Machine-learning estimates, not calculations

I4/mmm K₂HgO₂ (001) on I4̄2d zinc tin phosphide (100) by ML-r²SCAN+rVV10 -> interfacial work of separation 0.55 J/m^2
I4/mmm indium (001) on I4/mcm barium ditelluride (112) by ML-r²SCAN+rVV10 (remark: this method failed a lab check: work of separation) -> interfacial work of separation 0.75 J/m^2
Pm3̄m TmAu (111) on Pnma Ca₃AsN (110) by ML-r²SCAN+rVV10 (remark: this method failed a lab check: work of separation) -> interfacial work of separation 1.69 J/m^2
Pm3̄m ZrRu (100) on P3̄m1 Rb₂PtC₂ (101̄0) by ML-r²SCAN+rVV10 (remark: this method failed a lab check: work of separation) -> interfacial work of separation 0.59 J/m^2
C2/m Sr2Ru3O10(100) on P63/mmc InGaO3(0001) by ML-r²SCAN+rVV10 (remark: this method failed a lab check: work of separation) -> interfacial work of separation 1.05 J/m^2
Pnma cobalt monoboride (110) on Fm3̄m sodium chloride (100) by ML-r²SCAN+rVV10 (remark: this method failed a lab check: work of separation) -> interfacial work of separation 0.76 J/m^2
Pm3̄m PdCu₃ (100) on Pm3̄m HoRh (110) by ML-r²SCAN+rVV10 -> interfacial work of separation 3.18 J/m^2
Fm3̄m palladium (110) on P6/mmm titanium diboride (0001) by ML-r²SCAN+rVV10 -> interfacial work of separation 5.8 J/m^2
Fm-3m GeTe(100) on I-42d CdSnAs2(110) by ML-r²SCAN+rVV10 -> interfacial work of separation 0.71 J/m^2
lead (001)/titanium nitride (001) by ML-r²SCAN+rVV10 (remark: this method has passed no lab check, and failed one on pairs that react) -> interfacial work of separation 0.8 J/m^2
P6/mmm YCu₅ (101̄0) on P3̄m1 nickel ditelluride (0001) by ML-r²SCAN+rVV10 -> interfacial work of separation 2.05 J/m^2
Fm3̄m cobalt disilicide (110) on Pm3̄m SrMg (110) by ML-r²SCAN+rVV10 -> interfacial work of separation 2.46 J/m^2
Fm3̄m yttrium antimonide (100) on F4̄3m ScAuSn (100) by ML-r²SCAN+rVV10 (remark: this method failed a lab check: work of separation) -> interfacial work of separation 1.93 J/m^2
Fm3̄m lead sulfide (100) on P4₂/mnm magnesium fluoride (110) by ML-r²SCAN+rVV10 -> interfacial work of separation 0.39 J/m^2
Pnma IrSi(011) on P63/mmc Ho(10-10) by ML-r²SCAN+rVV10 -> interfacial work of separation 4.05 J/m^2
I4/mmm Ba4Sb2O(101) on R-3m SmSI(0001) by ML-r²SCAN+rVV10 -> interfacial work of separation 0.42 J/m^2